Estimates from a network trained on simulations for real and hypothetical materials (not simulated directly)

crystal, functional, remark, predicted band gap Eg including band-tail states [eV]
yttrium tantalum silicon oxide glass (Y0.48Ta0.37Si0.15O1.945), ML-HSE06, a learned potential made the glass, 5.1